{"formula": "SrCa7Mn2O12", "sg": "R-3c, rhombohedral", "xc": "ML-r2SCAN+rVV10", "bulk modulus [GPa]": 128}
{"formula": "MgSc16Co6Pd6", "sg": "P4/mmm, tetragonal", "xc": "ML-DFT (r2SCAN)", "bulk modulus [GPa]": 91}
{"formula": "Zr2Al16C2O31", "sg": "Pnma, orthorhombic", "xc": "ML-DFT (r2SCAN)", "bulk modulus [GPa]": 224}
{"formula": "NiMn3P3S5", "sg": "R3", "xc": "ML-DFT (r2SCAN)", "bulk modulus [GPa]": 80}